1. amorphous As52Ge25S23: ML-r²SCAN+rVV10 (remark: a learned potential made the glass) volumetric mass density 4.3 g/cm3
2. amorphous In46Sn23Al16Zr15 oxide: ML-r²SCAN+rVV10 (remark: a learned potential made the glass) volumetric mass density 6.1 g/cm3